Estimates, from a fitted model

Sr₂SiSb₄S₁₀ -> ML-estimated fundamental gap: 1.9 electronvolts
Sm₂Tc₁.₈₈Re₀.₁₂O₇ -> ML-estimated fundamental gap: 2.0 electronvolts
MoNaCs₂F₆ -> ML-estimated fundamental gap: 4.7 electronvolts
B₀.₇₅Ga₀.₂₅N -> ML-estimated fundamental gap: 5.7 electronvolts
Ba₂Zn₀.₀₈Mn₀.₉₂RuO₆ -> ML-estimated fundamental gap: 0.9 electronvolts
V₂AsSe₁₁Br₃ -> ML-estimated fundamental gap: 1.3 electronvolts
Ca0.8Sn0.2SO4 -> ML-estimated fundamental gap: 5.7 electronvolts
V₂CsN₅ -> ML-estimated fundamental gap: 0.9 electronvolts
Co2.8Mg0.2SnC12ClO12 -> ML-estimated fundamental gap: 3.4 electronvolts
Cs3Bi1.54Sb0.46Cl9 -> ML-estimated fundamental gap: 3.0 electronvolts
NiO₀.₉₄Nb₀.₀₆ -> ML-estimated fundamental gap: 3.5 electronvolts
Cu₂Zn₀.₉₆Cd₀.₀₄SnS₄ -> ML-estimated fundamental gap: 1.6 electronvolts
Ca₀.₀₁Ge₀.₉₉Cl₂ -> ML-estimated fundamental gap: 4.2 electronvolts
Tl₄MgSi₂Se₆ -> ML-estimated fundamental gap: 1.4 electronvolts
Cu₂BeGeTe₄ -> ML-estimated fundamental gap: 0.8 electronvolts
Cr₁.₆₉Rh₀.₃₁O₃ -> ML-estimated fundamental gap: 2.7 electronvolts